# Machine-learning estimates (not calculations)

When the cubic TiN(100)/tetragonal LaOBr(001) interface is calculated with ML-r2SCAN+rVV10 (remark: this method failed a lab check), the work per unit area to separate the interface into two free surfaces is 0.4 J m⁻².

When the TiSi2(010) (Cmcm)/tetragonal SnO2(110) interface is calculated with ML-r2SCAN+rVV10 (remark: this method failed a lab check), the work per unit area to separate the interface into two free surfaces is 2.3 J m⁻².

When the hexagonal Mg(0001)/β-Ta2N(0001) interface, coincidence cell 2 is calculated with ML-r2SCAN+rVV10 (remark: this method failed a lab check), the work per unit area to separate the interface into two free surfaces is 3.0 J m⁻².

We ran ML-r2SCAN+rVV10 on the cubic Cu3NbSe4(110)/cubic LaAlO3(110) interface (remark: this method failed a lab check) and found that its work per unit area to separate the interface into two free surfaces is 0.9 J m⁻².

We ran ML-r2SCAN+rVV10 on the cubic LaP(100)/hexagonal AlB2(0001) interface, coincidence cell 2 (remark: this method failed a lab check) and found that its work per unit area to separate the interface into two free surfaces is 1.6 J m⁻².

We ran ML-r2SCAN+rVV10 on the hexagonal Ho(10-10)/scheelite-type CaWO4(001) interface (remark: this method failed a lab check) and found that its work per unit area to separate the interface into two free surfaces is 2.1 J m⁻².

We ran ML-r2SCAN+rVV10 on the cubic RbAu(100)/tetragonal GeO2(100) interface (remark: this method failed a lab check) and found that its work per unit area to separate the interface into two free surfaces is 0.8 J m⁻².

When the rhombohedral LaAlO3(10-14)/trigonal SnS2(0001) interface is calculated with ML-r2SCAN+rVV10 (remark: this method failed a lab check), the work per unit area to separate the interface into two free surfaces is 0.4 J m⁻².

When Fm-3m Ag(111) on P42/mnm SnO2(100) is calculated with ML-r2SCAN+rVV10 (remark: this method failed a lab check), the work per unit area to separate the interface into two free surfaces is 1.0 J m⁻².

When Im-3m Ta(110) on Fm-3m Li3Sb(111) is calculated with ML-r2SCAN+rVV10 (remark: this method failed a lab check), the work per unit area to separate the interface into two free surfaces is 1.5 J m⁻².

We ran ML-r2SCAN+rVV10 on the orthorhombic HfGeTe4(010)/tetragonal Cu2HgGeS4(110) interface (remark: this method failed a lab check) and found that its work per unit area to separate the interface into two free surfaces is 0.3 J m⁻².

We ran ML-r2SCAN+rVV10 on the cubic AlP(110)/cubic YSb(100) interface (remark: this method failed a lab check) and found that its work per unit area to separate the interface into two free surfaces is 0.7 J m⁻².

When the cubic Cu3VS4(110)/hexagonal Co(0001) interface is calculated with ML-r2SCAN+rVV10 (remark: this method failed a lab check), the work per unit area to separate the interface into two free surfaces is 1.8 J m⁻².

When the cubic PbSe(110)/tetragonal GeO2(110) interface is calculated with ML-r2SCAN+rVV10 (remark: this method failed a lab check), the work per unit area to separate the interface into two free surfaces is 0.7 J m⁻².

When the orthorhombic FeAl6(100)/tetragonal Ca4Sb2O(001) interface is calculated with ML-r2SCAN+rVV10 (remark: this method failed a lab check), the work per unit area to separate the interface into two free surfaces is 1.0 J m⁻².

When the orthorhombic CaSc2O4(001)/rhombohedral B6P(10-11) interface is calculated with ML-r2SCAN+rVV10 (remark: this method failed a lab check), the work per unit area to separate the interface into two free surfaces is 2.0 J m⁻².

We ran ML-r2SCAN+rVV10 on R-3m CaCN2(11-20) on P2/c InNbO4(010) (remark: this method failed a lab check) and found that its work per unit area to separate the interface into two free surfaces is 1.1 J m⁻².

When the cubic LiCl(100)/scheelite ZrGeO4(001) interface is calculated with ML-r2SCAN+rVV10 (remark: this method failed a lab check), the work per unit area to separate the interface into two free surfaces is 0.7 J m⁻².

We ran ML-r2SCAN+rVV10 on Fd-3m Ti2C(111) on P-4m2 InGaSb2(100) [zincblende (110)] (remark: this method failed a lab check) and found that its work per unit area to separate the interface into two free surfaces is 2.7 J m⁻².

We ran ML-r2SCAN+rVV10 on the hexagonal V2AlC(0001)/orthorhombic GeF2(011) interface (remark: this method failed a lab check) and found that its work per unit area to separate the interface into two free surfaces is 2.7 J m⁻².

We ran ML-r2SCAN+rVV10 on the cubic AlAs(110)/orthorhombic ScAlN2(100) [wurtzite (11-20)] interface (remark: this method failed a lab check) and found that its work per unit area to separate the interface into two free surfaces is 1.4 J m⁻².

We ran ML-r2SCAN+rVV10 on Pbcn AlTaO4(010) on R-3m Ba3Nb2O8(01-12) (remark: this method failed a lab check) and found that its work per unit area to separate the interface into two free surfaces is 1.3 J m⁻².

We ran ML-r2SCAN+rVV10 on the cubic PbF2(111)/cubic Si(100) interface (remark: this method failed a lab check) and found that its work per unit area to separate the interface into two free surfaces is 1.1 J m⁻².

When the B1 ThSe(100)/tetragonal TiAl3(001) interface is calculated with ML-r2SCAN+rVV10 (remark: this method failed a lab check), the work per unit area to separate the interface into two free surfaces is 1.9 J m⁻².